Values estimated by a neural network for known or invented materials (not calculations):

Calculations on Y4SnN3 [P6_3/mmc, No. 194] with ML-DFT-HSE06 yield a predicted band gap of 0.00 eV.